Mn5Al in Cmmm, (100) surface | ML-DFT-r2SCAN | work function 4.42 eV
NaPr2NbO6 in P21/c, Pr migration by the interstitial mechanism, charge: 2, path: the easiest | ML-HSE06 on a learned potential's paths | migration barrier 0.91 eV